These calculated values have been blurred a little, so none is exact.

If approximate DFT (r2SCAN) is used for vacancy-mediated Mg diffusion on the Ca sublattice in fluorite-type CaF₂ (q=-2), the resulting highest TS energy among impurity hops is about 1.42 eV.
Approximate hybrid DFT (HSE06) predicts the highest TS energy among impurity hops for vacancy-mediated Te diffusion on the Si sublattice in 4H-SiC (q=-2) to be about 2.17 eV.
With exchange and correlation described by approximate hybrid DFT (HSE06), the highest TS energy among impurity hops for vacancy-mediated In diffusion on the Zn sublattice in zinc-blende ZnTe (q=-1) is 1.0 eV.
The highest TS energy among impurity hops that approximate DFT (r2SCAN) assigns to vacancy-mediated Mg diffusion on the Al sublattice in θ-Al₂O₃ (q=-4) is about 2.64 eV.
For a system consisting of vacancy-mediated B diffusion on the C sublattice in 3C-SiC (q=+1), the approximate DFT (r2SCAN) highest TS energy among impurity hops is 4.0 eV.
At the approximate DFT (r2SCAN) level, the highest TS energy among impurity hops for vacancy-mediated Pd diffusion on the Ti sublattice in C54 TiSi₂ is about 1.96 eV.
The highest TS energy among impurity hops for vacancy-mediated N diffusion on the S sublattice in bulk 2H-WS₂ (q=-1), according to approximate DFT (r2SCAN), is 3.7 eV.
For vacancy-mediated W diffusion on the Al sublattice in fcc Al, the highest TS energy among impurity hops expected from approximate DFT (r2SCAN) is 2.9 eV.
Note that the approximate DFT (r2SCAN) highest TS energy among impurity hops for vacancy-mediated Al diffusion on the Zr sublattice in monoclinic ZrO₂ (q=-5) (remark: The guest and the vacancy have formal charges of one sign, so they may repel, and be kept together only by the definition) is about 1.37 eV.
Density functional theory with approximate DFT (r2SCAN) puts the highest TS energy among impurity hops for vacancy-mediated Pt diffusion on the Ni sublattice in orthorhombic NiSi at about 2.40 eV.
If approximate hybrid DFT (HSE06) is used for vacancy-mediated In diffusion on the Zn sublattice in zinc-blende ZnSe (q=-1), the resulting highest TS energy among impurity hops is 1.66 eV.
The highest TS energy among impurity hops obtained with approximate DFT (r2SCAN) for Ag migration by the vacancy mechanism in Nb (Im-3m, bcc, on Nb's site, paired with a vacancy of Nb) is 0.6 eV.
In approximate hybrid DFT (HSE06), the highest TS energy among impurity hops associated with F migration by the vacancy mechanism in ZrO2 (P42/nmc, tetragonal, on O's site, paired with a vacancy of O, charge +1) (remark: At the highest saddle the closed shell isn't the lowest electronic state) is 2.13 eV.
